Note: every value here is a machine-learned estimate of the named method's result; none was calculated or measured. Some random noise has been added.

For the C–Nb complex (C$_\text{Ti}$–Nb$_\text{i}$) in tetragonal strontium titanate (I4/mcm), we find the estimated HSE06 binding energy (positive if they attract) (between neutral defects) to be about 3.9 eV.
Estimated relaxed interfacial work of separation for CuAu(101) deposited over 11.5 atoms/nm² of fluorine on Ta$_2$C(01$\bar{1}$1) (remark: not checked against measurements) (estimated r2SCAN): 0.0 J/m2.
Evaluating the binding energy (positive if they attract) (between neutral defects) for a Ta interstitial defect adjacent to a substitutional H impurity at the S site in 2H-molybdenum disulfide (P6_3/mmc, hexagonal) with estimated HSE06 gives 1.3 eV.
Within estimated HSE06, the binding energy (positive if they attract) (between neutral defects) for In on Ge's site next to interstitial W in zinc-blende SiGe (F-43m, an ordered alloy) comes to 1.6 eV.
For a system consisting of an interstitial Cl atom paired with an interstitial Pt atom in SeZn, the estimated HSE06 E$_{b}$ for neutral pair from neutral constituents (energy released on pairing) is 2.35 eV.
For the impurity-modified work of separation of the interface between Cr(110) and Si$_2$N$_2$O(010) containing 8.1 oxygen atoms per square nanometre (remark: this method failed its lab check), estimated r2SCAN+rVV10 yields 1.56 J/m2.
Q: What is the estimated r2SCAN+rVV10 work of separation after relaxation for K(110) bonded to Ta-terminated tungsten carbide-structured TaN(0001) with 4.2e14 carbon atoms per square centimetre in between (remark: this method has passed no lab check, and failed one on pairs that react)? A: 1.3 J/m2.
Using estimated HSE06, we find that the binding energy (positive if they attract) (between neutral defects) for Al on Si's site next to interstitial Sc in zinc-blende SiGe (F-43m, an ordered alloy) is about 1.8 eV.
For a nearest-neighbor P_Zn–V_Zn pair in zinc-blende ZnS (F-43m), the estimated HSE06 pairing energy (positive means attraction) for neutral defects is 4.3 eV.
When the Ag(001)/CaF$_2$(111) junction incorporating 7.9 atoms/nm² of chromium (remark: this method failed a lab check: a work of adhesion's change between two substrates) is treated with estimated r2SCAN+rVV10, the separation energy per unit area (after relaxation, impurity kept on the side that minimizes the energy) is 0.86 J/m2.
In this work, the work of separation (relaxed, with the impurity staying on whichever surface gives the lower energy) for Ru(0001) in contact with Ta$_2$O$_5$(100) across an interface containing 5.0 hydrogen atoms per square nanometre (remark: this method failed a lab check: a work of adhesion's change between two substrates) at the estimated r2SCAN+rVV10 level is 0.8 J/m2.
For the (Fe_{i} + Ni_{Si}) complex in zinc blende Si0.5Ge0.5 (F-43m, atomically ordered alloy), the estimated HSE06 complex binding energy (positive if bound) for neutral pair from neutral constituents is about 1.8 eV.
When a selenium–vacancy defect pair (SeO–VO) in α-quartz germania is treated with estimated HSE06, the binding energy for neutral defects (energy cost of separating the pair) is about 0.4 eV.
[estimated r2SCAN+rVV10] The relaxed adhesion energy (work per area to split the interface, minimized over which surface keeps the impurity) for ZrN(110) coated with Mo(110), with 1 ML of carbon at the boundary (remark: this method has passed no lab check, and failed one on pairs that react) is about 3.4 J/m2.
The table lists the estimated r2SCAN+rVV10 relaxed film-substrate work of separation for an overlayer of Sn(100) on HfGeO$_4$(001) with 3.2 atoms of sulfur per square nanometre at the buried interface (remark: this method failed a lab check: a work of adhesion's change between two substrates) as 0.4 J/m2.
The value we adopt for the estimated HSE06 binding energy (positive if they attract) (between neutral defects) of V$_{In}$–Ta$_{i}$ in InP is 4.5 eV.
Using estimated HSE06, we find that the incremental binding energy (separate cluster and interstitial minus the combined complex, all neutral) for elemental silicon containing the Co_i defect attached to the dopant-decorated vacancy Bi2V is about 2.58 eV.
The binding energy (positive if they attract) (between neutral defects) that estimated HSE06 assigns to the Pt_Si-Ca_Ge associate in zinc blende Si0.5Ge0.5 (an ordered alloy) is 1.3 eV.
